Surrogate-model predictions

HfO2 (space group Pca21), nearest-neighbor pair of an O atom at an interstitial site and W replacing a Hf atom by ML-estimated HSE06 → binding energy when E_F lies at the conduction band's bottom -0.18 eV
4H-SiC, Zn on C's site next to interstitial F by surrogate HSE06 (remark: shallow levels aren't counted) → -1/-2 thermodynamic level (from VBM) 2.2 eV